AlGaN (Al fraction 0.9375)/In0.1875Al0.125Ga0.6875N heterojunction grown on Al0.625Ga0.375N(0001) | ML-HSE06+SOC (remark: this method failed a lab check) | conduction band offset (second layer relative to the first layer): -1.58 eV
ScZr3N (Pmn21) | ML-GGA-PBEsol | room-temperature resistivity: 111 uOhm cm
crystalline Rh/a-Al2O3 interface | ML-r²SCAN (remark: a learned potential made the glass; this method failed a lab check) | effective metal work function: 5.10 eV
La2PdRhO6 (C2/m), at 300 K | ML-r²SCAN | lattice contribution to thermal conductivity in the isotopically pure limit: 8.6 W/(m K)
RuIr2 (I4/mmm) | ML-r²SCAN | room-temperature resistivity: 6.4 uOhm cm
Tm (0001) (P63/mmc)/GeSb2Te4 (0001) (R-3m) | ML-r2SCAN+rVV10 (remark: this method failed a lab check) | ideal work of separation: 2.06 J/m^2
Ag2HfSiO5 (Cmcm) | ML-r²SCAN | E_f: -2.27 eV/atom
CdSe (111)A (F-43m) on a RbN3 (100) (I4/mcm) substrate | ML-r2SCAN+rVV10 with HSE06 band edges | valence band offset (film relative to the substrate): 1.22 eV
IrSn2 on AlAs(110) | ML-r²SCAN | interface energy: 1.00 J/m^2
(114)-oriented Rh2HfGa surface (I4/mmm) | ML-r²SCAN | energy of oxygen adsorption with the regularized-restored SCAN (r²SCAN) functional: -1.30 eV
La2Y14Se3S21 (P-3), nitrogen at the sulfur position (N_S) | ML-HSE (remark: further charges may be stable) | (0/-1) defect level above the top of the valence band: 0.35 eV
amorphous Sn0.04Te0.03Se0.93 | ML-r2SCAN+rVV10 (remark: a learned potential made the glass) | material density: 4.33 g/cm^3
Ba2AsF7 (P21/c) | ML-r2SCAN+rVV10 | E_f: -3.44 eV/atom
Al2AuSn (P4/mmm) | ML-r²SCAN | G: 15.1 GPa
Pd/GaN (0001) interface | ML-r²SCAN | interface energy: 0.17 J/m^2
zincblende SnSi, neutral silicon vacancy (V_Si), Si-rich limit | ML-r²SCAN | energy of formation: 2.10 eV
(10-10)-oriented dihafnium sulfide surface (P-3m1) | ML-r²SCAN | vacuum work function: 4.24 eV
PtSi on Cd2SeTe(110) | ML-r²SCAN | interface energy: 0.78 J/m^2
SrLuAlGeO6 (P4/nmm) | ML-HSE | predicted band gap: 5.31 eV
(112)-oriented TiBi6Pd2Rh6 surface (P422) | ML-r2SCAN+rVV10 | vacuum work function: 4.31 eV
TaRuPtCu (F-43m) | ML-r²SCAN | intraband plasma frequency: 2.47 eV
monolayer α-In2Se3 (tetrahedral In down) on Y(10-10) | ML-r2SCAN+rVV10 with HSE06 band edges (remark: this method failed a lab check) | electron Schottky barrier: 0.38 eV
LiMg7GeV15O32 (R3) | ML-r2SCAN+U | me*: 18.3 m_e
PbNd2Ge2S8 (P21/c) | ML-r2SCAN, averaged at 300 K, over all directions | average effective mass of holes: 2.38 m_e